ML estimates (not calculations).

- Sn6NiNb2 (space group C222): ML-r²SCAN modulus of elasticity in shear 61 GPa
- ordered Cd0.2Zn0.8O (space group Pmn21): ML-r²SCAN formation energy from the elements -1.53 eV per atom